Machine-learning estimates, not calculations

We ran surrogate r2SCAN+rVV10 on P6/mmm LaGa2(0001) on P-3m1 SrMg2Bi2(10-11) (remark: this method failed a lab check: work of separation) and found that its work of separation per unit area is 1.15 J m⁻².

We ran surrogate r2SCAN+rVV10 on rhombohedral SnSb2Te4 (0001) on top of tetragonal Cu2ZnGeS4 (001) and found that its work of separation per unit area is 0.44 J m⁻².

We ran surrogate r2SCAN+rVV10 on P-3m1 PdTe2(0001) on P-3m1 SnS2(0001) (remark: this method failed a lab check: work of separation) and found that its work of separation per unit area is 0.26 J m⁻².

When cubic PbS (100) on top of orthorhombic Zn2SnO4 (010) [spinel (110)] is calculated with surrogate r2SCAN+rVV10, the work of separation per unit area is 1.12 J m⁻².

When orthorhombic ScSi (010) on top of tetragonal SnO (001) is calculated with surrogate r2SCAN+rVV10 (remark: this method failed a lab check: work of separation), the work of separation per unit area is 0.99 J m⁻².

We ran surrogate r2SCAN+rVV10 on orthorhombic NiSi (001) on top of trigonal HfTe2 (0001) and found that its work of separation per unit area is 0.69 J m⁻².

When cubic Co2MnSi (111) on top of hexagonal Al5C3N (0001) is calculated with surrogate r2SCAN+rVV10 (remark: this method failed a lab check: work of separation), the work of separation per unit area is 2.22 J m⁻².

We ran surrogate r2SCAN+rVV10 on monoclinic CuNbO3 (021) on top of orthorhombic SrCaSi (001) and found that its work of separation per unit area is 2.14 J m⁻².

When orthorhombic ZrSi (010) on top of tetragonal Mo2B (101) is calculated with surrogate r2SCAN+rVV10, the work of separation per unit area is 3.82 J m⁻².

We ran surrogate r2SCAN+rVV10 on Fm-3m LaMg3(100) on P6/mmm VB2(10-12) and found that its work of separation per unit area is 2.78 J m⁻².

When tetragonal Ni2B (211) on top of cubic YSe (100) is calculated with surrogate r2SCAN+rVV10, the work of separation per unit area is 2.26 J m⁻².

When P-43m Cu3TaSe4(100) on R-3m NaYS2(10-14) is calculated with surrogate r2SCAN+rVV10, the work of separation per unit area is 0.86 J m⁻².